Calculated results with some random noise added

We ran approximate DFT-HSE06 on Ti on Hf's site next to Y on Hf's site in HfZrO4 (space group Pc) (an ordered alloy) (remark: the host may rearrange around Ti_Hf–Y_Hf(+1)) and found that its (0/+) CTL above the VBM is 0.54 eV.
When Mn replacing Al (Mn_Al) in wurtzite aluminum nitride is calculated with approximate DFT-HSE06, the (-/0) CTL above the VBM is 2.65 eV.
When a C–N defect pair (C_O–N_O) in monoclinic hafnium oxide is calculated with approximate DFT-HSE06 (remark: a level of C_O–N_O may be missing), the (3-/+) CTL above the VBM is 3.26 eV.
When Zn on Sn's site next to Zn on Sn's site in rutile SnO2 (space group P42/mnm) is calculated with approximate DFT-HSE06 (remark: the host may rearrange around Zn_Sn–Zn_Sn(-1); the host may rearrange around Zn_Sn–Zn_Sn(-2)), the (2-/-) CTL above the VBM is 1.66 eV.